Rough figures, taken from calculations and perturbed at random

orthorhombic disilicon dinitride oxide, Cu hopping between interstitial positions, singly positive by approximate r²SCAN -> migration barrier height along [0 0 1] 0.33 eV
ferroelectric orthorhombic hafnium oxide, (F_O–Sr_Hf) defect complex by approximate HSE06 -> E_bind for F_O′ + Sr_Hf′′ ⇌ (F_O–Sr_Hf)′′′ (energy cost of separating the pair) 0.17 eV
alpha-alumina [#167], (N_O–Hᵢ) defect complex by approximate HSE06 -> transition level ε(2+/+) measured from the VBM 0.63 eV
aluminum nitride, (Zn_Al–Va_N) defect complex by approximate HSE06 -> E_bind for Zn_Al′ + Va_N• ⇌ (Zn_Al–Va_N)× (energy cost of separating the pair) 1.51 eV